Learned estimates of DFT results for real and hypothetical materials (not first-principles results):

Calculations on the Li<sub>Zn</sub> defect in Fr<sub>4</sub>Be<sub>7</sub>ZnTe<sub>2</sub>S<sub>8</sub> (P2, no. 3) (in the growth that favours it most) with ML-r2SCAN+rVV10 with HSE06 band edges (remark: further charges may be stable) yield a defect formation enthalpy with the Fermi energy at midgap of -0.32 eV.